{"formula": "NbP(101) (I41md) contact to GeF2(100) (P212121)", "xc": "ML-r2SCAN+rVV10 with HSE06 band edges", "remark": "this method failed a lab check", "n-type Schottky barrier height [eV]": 2.58}
{"formula": "In4GeS4", "sg": "P-1", "xc": "ML-DFT-r2SCAN", "valence-band hole effective mass [m_0]": 0.77}
{"formula": "amorphous Nb64Ba26N10 oxide", "xc": "ML-r2SCAN with HSE06's shift", "remark": "a learned potential made the glass; this method failed a lab check", "estimated Tauc band gap [eV]": 4.33}
{"formula": "Mn2AgZn9", "sg": "#123", "xc": "ML-DFT-r2SCAN", "free-carrier plasma frequency [eV]": 4.89}
{"formula": "Mn2ZnCuO4", "sg": "#2", "xc": "ML-GW (G0W0@r2SCAN)", "estimated E_gap [eV]": 1.43}
{"formula": "Lu27.9Ta11.4O41.3N19.4 glass", "xc": "ML-DFT-r2SCAN", "remark": "a learned potential made the glass", "low-frequency dielectric constant": 19.2}
{"formula": "(B0.86Ga0.14)2O3 glass", "xc": "ML-r2SCAN+rVV10", "remark": "a learned potential made the glass", "formation energy [eV per atom]": -2.46}
{"formula": "BaGeOF4", "sg": "#57", "xc": "ML-DFT-r2SCAN", "average electron effective mass [m_0]": 0.57}
{"formula": "Cu2MgGeSe4", "sg": "#7", "xc": "ML-r2SCAN+rVV10", "elastic shear modulus [GPa]": 24.6}
{"formula": "IrSi contact on 6H-SiC(0001)", "xc": "ML-r2SCAN with HSE06 band edges", "remark": "this method failed a lab check", "n-type Schottky barrier height [eV]": 1.65}
{"formula": "ErLuCl6O24", "sg": "#144", "xc": "ML-r2SCANh", "ΔHf [eV per atom]": -0.62}
{"formula": "W", "sg": "Im-3m", "case": "dilute S solute", "xc": "ML-DFT-r2SCAN", "solution energy referenced to the solute's elemental chemical potential [eV]": 2.77}
{"formula": "amorphous Fe78P15Ta7", "xc": "ML-DFT-r2SCAN", "remark": "a learned potential made the glass; the modulus is about 15% above a fully relaxed glass's", "tensile modulus [GPa]": 150}
{"formula": "InP(110) (F-43m)/CuGaSe2(110) (I-42d)", "xc": "ML-r2SCAN+rVV10 with HSE06 band edges", "barrier height for holes going from InP to CuGaSe2 [eV]": -0.22}
{"formula": "NaSr3RhO6", "sg": "#167", "xc": "ML-r2SCAN+U", "average electron effective mass [m_0]": 9.5}
{"formula": "AgNbO3/AgTaO3 interface, coherently strained to (001)-oriented SrTiO3", "xc": "an ML model of a dielectric-dependent hybrid with spin–orbit coupling", "remark": "this method failed a lab check", "barrier height for electrons going from AgNbO3 to AgTaO3 [eV]": 0.79}
{"formula": "FrRbReTcF16", "sg": "#129", "xc": "ML-DFT-HSE06", "estimated E_gap [eV]": 2.72}
{"formula": "film of Re(10-10) (P63/mmc) on Sb2Te3(0001) (R-3m)", "xc": "ML-r2SCAN+rVV10", "remark": "this method failed a lab check", "work of separation [J m-2]": 2.13}
{"formula": "Ag2Co(SO4)2", "sg": "#14", "xc": "ML-r2SCAN+U and HSE06", "static dielectric constant": 7.9}
{"formula": "Zn3WN4", "sg": "#31", "case": "Mn_Zn center", "xc": "an ML model of the study of a defect (r2SCAN, against HSE06's band edges)", "remark": "further charges may be stable", "defect formation enthalpy at mid-gap EF under the growth conditions most favourable to the defect [eV]": 0.45}
{"formula": "Ba2Ag12Al7", "sg": "#147", "xc": "ML-DFT-r2SCAN", "free-carrier plasma frequency [eV]": 3.92}
{"formula": "LaGe contact on diamond(111)", "xc": "ML-r2SCAN with HSE06 band edges", "remark": "this method failed a lab check", "n-type Schottky barrier height [eV]": 3.95}
{"formula": "Al-Si-Ta-O glass (cation ratio Al:Si:Ta = 35:34:31)", "xc": "ML-r2SCAN+rVV10", "remark": "a learned potential made the glass", "material density [g/cm³]": 4.36}
{"formula": "ZnSiN2", "sg": "#33", "case": "zinc vacancy migration, ion charge: 2, path: the easiest", "xc": "ML-r2SCAN on a learned potential's paths", "activation barrier for hopping [eV]": 0.83}
{"formula": "Ca2PdZn2P3", "sg": "P63/mmc", "xc": "ML-DFT-HSE06", "estimated E_gap [eV]": 0.00}
{"formula": "NiCr2O7", "sg": "#148", "xc": "ML-r2SCAN+U", "ΔHf [eV per atom]": -1.52}
{"formula": "Tl2CaBe2F8", "sg": "I-4m2", "xc": "ML-r2SCAN+rVV10", "valence-band hole effective mass [m_0]": 2.69}
{"formula": "Hf3Sn5O16", "sg": "#5", "xc": "ML-r2SCAN, quasi-harmonic to first order", "r2SCAN-calculated average linear thermal expansivity at room temperature [10⁻⁶/K]": 3.6}
{"formula": "GaAl3O6", "sg": "R-3", "case": "interstitial H", "xc": "an ML model of the study of a defect (r2SCAN, against HSE06's band edges, with one trapped carrier's self-interaction removed)", "remark": "further charges may be stable", "defect formation enthalpy at mid-gap EF under the growth conditions most favourable to the defect [eV]": 1.69}
{"formula": "RaGa2Sb2O7", "sg": "R32", "xc": "ML-DFT-r2SCAN", "average electron effective mass [m_0]": 1.08}
{"formula": "CoGaTaS5", "sg": "#156", "xc": "ML-r2SCAN+rVV10", "elastic shear modulus [GPa]": 26.1}
{"formula": "La3CuAl2O9", "sg": "#165", "case": "La–Cu antisite pair, charge: 0", "xc": "ML-DFT-r2SCAN", "energy cost of swapping two nearby atoms [eV]": 6.49}